Compound, Symmetry, Case, Method, Remark, Result
Fm-3m Mg2Si(110) on R-3m KLaTe2(10-14), -, -, ML-r²SCAN+rVV10 with HSE06 band edges, -, valence offset (film less substrate) 1.29 eV
copper(001)/X2 oxyorthosilicate-type yttrium orthosilicate (001) stack, -, -, ML-r²SCAN+rVV10 with HSE06 band edges, -, electron barrier 3.19 eV
TaMoN on top of 4H-SiC(0001), -, -, ML-r²SCAN with HSE06 band edges, this method failed a lab check, electron barrier 1.16 eV
Fr₂RbYF₆, "Fm3̄m, #225", -, ML-DFT-r2SCAN, -, hole mass 7.8 m_e
crystalline CdTi/a-HfO₂, -, -, ML-DFT-r2SCAN, a learned potential made the glass; this method failed a lab check, effective work function 3.66 eV
NiFeRhO₄, "P4₁22, #91", at 300 K, ML-r²SCAN+U, -, isotopically pure lattice thermal conductivity 28.4 W/(m K)
Ta₂₂Nb₁₂V₂N₃₇, "R32, #155", (213̄1)-oriented surface, ML-DFT-r2SCAN, -, surface energy 2.70 J/m²
AgCr(SO₄)₂, "C2/m, #12", -, ML-r²SCAN+U, -, hole mass 6.9 m_e